Estimates, from a fitted model

Columns: ML-estimated work function [eV]; ML-estimated melting point [kelvins]
AgRb2Cl3: 4.06, 730
OZn2: 4.63, 1200
Ta0.17Li0.83B1.92 (P6/mmm, no. 191): 3.47, 2000
BiSe0.97S0.03Br: 5.13, 770
InSm3O6: 4.12, 2400
Hf0.9Zr0.1C: 4.18, 3900
Ba0.2Ca0.8: 2.62, 980
Tm0.92Lu0.08: 3.08, 1700
SnAs2S6: 5.13, 730
Y2Se3: 4.27, 1900
Sr0.04Cd0.96S: 4.84, 1600
TlBi0.14Sb0.86Te2: 4.76, 840
Sm2GeSiO6: 4.59, 1600
PbZn3O: 4.38, 730
TlCa7GaS6Se4: 4.07, 1500
TeAl2: 4.57, 1200
Mg0.88Sn1.12N2: 4.66, 1700
Pd0.95Ni0.05: 5.32, 1700